| crystal | space group | method | RPBE adsorption energy of S [eV] |
|---|---|---|---|
| (0001) TaZn3 surface | R-3m, No. 166 | ML-RPBE | -1.85 |